| Compound | Symmetry | Case | Functional | Remark | (+/0) CTL above the VBM [eV] |
|---|---|---|---|---|---|
| orthorhombic N13NdTi9 | Pna21, orthorhombic | Si at the N position (Si_N) | ML-HSE06 hybrid DFT | further charges may be stable; 4f levels left out | 1.61 |
| tetragonal Al8As7Sb | I422, tetragonal | antisite Sb on the Al sublattice (Sb_Al) | ML-r2SCAN with HSE06 band edges | further charges may be stable | 0.98 |
| monoclinic NbO6SnTa | Cc, monoclinic | Ta self-interstitial (Ta_i) | ML-r2SCAN with HSE06 band edges | further charges may be stable | 2.65 |
| tetragonal Al6Li3P5S14Sc2 | I-4m2, tetragonal | antisite S on the Al sublattice (S_Al) | ML-HSE06 hybrid DFT | further charges may be stable | 0.47 |
| orthorhombic Al3CaO7Y | Cmm2, orthorhombic | missing O atom (V_O) | ML-HSE06 hybrid DFT | further charges may be stable | 3.81 |
| monoclinic MgO4Zn3 | Cm, monoclinic | Cl at the O position (Cl_O) | ML-HSE06 hybrid DFT | further charges may be stable | 3.04 |
| ZnTiN2 | P21 | N vacancy | ML-r2SCAN with HSE06 band edges | further charges may be stable | 2.34 |
| monoclinic Ag2Al2S3Se | C2, monoclinic | Sr at the Ag position (Sr_Ag) | ML-HSE06 hybrid DFT | further charges may be stable | 2.88 |